Al$_{4}$In$_{4}$Te$_{9}$S$_{3}$ (Cc, monoclinic), antisite S on the In sublattice by ML-DD-RSH-CAM (remark: further charges may be stable) → acceptor ionization energy (0/-1) 0.79 eV
germanium disulfide (GeS$_{2}$) (P2$_{1}$/c, monoclinic), C substitutional on S by ML-r²SCAN+rVV10 with HSE06 band edges (remark: further charges may be stable) → acceptor ionization energy (0/-1) 2.19 eV
Ba$_{4}$Mg$_{4}$Cu$_{4}$Te$_{9}$Se$_{3}$ (P$\bar{1}$, triclinic), Cu vacancy by ML-r²SCAN+rVV10 with HSE06 band edges (remark: further charges may be stable) → acceptor ionization energy (0/-1) 0.10 eV
Sr$_{5}$Al$_{2}$As$_{6}$ (Pbam, orthorhombic), antisite Al on the As sublattice by ML-HSE06 (remark: further charges may be stable) → acceptor ionization energy (0/-1) 0.63 eV
SrMg3SiN4 (I41/a), Zn on Si's site by ML-HSE06 (remark: further charges may be stable) → acceptor ionization energy (0/-1) 0.77 eV
CsLa$_{3}$F$_{10}$ (Fm$\bar{3}$m, cubic), native F interstitial by ML-HSE06 (remark: further charges may be stable) → acceptor ionization energy (0/-1) 1.65 eV
HZO (HfZrO$_{4}$) (P2$_{1}$, monoclinic), K substitutional on Zr by ML-HSE06 (remark: further charges may be stable) → acceptor ionization energy (0/-1) 0.83 eV
BiSc(BO$_{3}$)$_{2}$ (R$\bar{3}$, rhombohedral), N substitutional on O by ML-r²SCAN with HSE06 band edges (remark: further charges may be stable) → acceptor ionization energy (0/-1) 1.58 eV
Sr$_{3}$P$_{4}$ (Fdd2, orthorhombic), C substitutional on P by ML-DD-RSH-CAM (remark: further charges may be stable) → acceptor ionization energy (0/-1) 1.38 eV
Ca$_{6}$Bi$_{2}$AsP (P2$_{1}$/c, monoclinic), Sr substitutional on Bi by ML-r²SCAN+rVV10 with HSE06 band edges (remark: further charges may be stable) → acceptor ionization energy (0/-1) 1.05 eV
Ge3Si13 (P1), N on Ge's site by ML-HSE06 (remark: further charges may be stable) → acceptor ionization energy (0/-1) 0.83 eV
ZrRhSb (F$\bar{4}$3m, cubic), N substitutional on Sb by ML-r²SCAN with HSE06 band edges (remark: further charges may be stable) → acceptor ionization energy (0/-1) 0.59 eV
niobium(V) oxide (Nb$_{2}$O$_{5}$) (Pnma, orthorhombic), Ba substitutional on Nb by ML-HSE06 (remark: further charges may be stable) → acceptor ionization energy (0/-1) 1.76 eV
MgCdZn$_{2}$Te$_{4}$ (I$\bar{4}$2m, tetragonal), Ba substitutional on Cd by ML-HSE06 (remark: further charges may be stable) → acceptor ionization energy (0/-1) 2.44 eV
yttrium orthoaluminate (YAlO$_{3}$) (Pnma, orthorhombic), Sc substitutional on Y by ML-r²SCAN with HSE06 band edges (remark: further charges may be stable) → acceptor ionization energy (0/-1) 6.33 eV
WSeS (P-3m1), Mn on Se's site by ML-r²SCAN+rVV10 with HSE06 band edges (remark: further charges may be stable) → acceptor ionization energy (0/-1) 0.81 eV
CaB$_{4}$S$_{7}$ (Pmn2$_{1}$, orthorhombic), native B interstitial by ML-r²SCAN with HSE06 band edges (remark: further charges may be stable) → acceptor ionization energy (0/-1) 2.53 eV
Li5AlSe4 (P-42m), I on Se's site by ML-r²SCAN+rVV10 with HSE06 band edges (remark: further charges may be stable) → acceptor ionization energy (0/-1) 3.33 eV
Ca3Ga2P4 (C2/c), Mg on Ga's site by ML-r²SCAN with HSE06 band edges (remark: further charges may be stable) → acceptor ionization energy (0/-1) 0.00 eV
Y$_{2}$P$_{4}$O$_{13}$ (C2/c, monoclinic), Cl substitutional on O by ML-DD-RSH-CAM (remark: further charges may be stable) → acceptor ionization energy (0/-1) 6.50 eV
Be$_{3}$AlN$_{3}$ (P$\bar{3}$1m, trigonal), Mg substitutional on Al by ML-r²SCAN with HSE06 band edges (remark: further charges may be stable) → acceptor ionization energy (0/-1) 0.57 eV
Cu$_{6}$Cd$_{3}$As$_{4}$S$_{12}$ (R3, rhombohedral), Li substitutional on Cd by ML-r²SCAN with HSE06 band edges (remark: further charges may be stable) → acceptor ionization energy (0/-1) 0.06 eV
K$_{5}$Y$_{2}$Si$_{4}$O$_{13}$F (P2$_{1}$/m, monoclinic), F vacancy by ML-HSE06 (remark: further charges may be stable) → acceptor ionization energy (0/-1) 5.72 eV
LiNbO3-type magnesium metastannate, N substitutional on O by ML-r²SCAN with HSE06 band edges (remark: further charges may be stable) → acceptor ionization energy (0/-1) 2.87 eV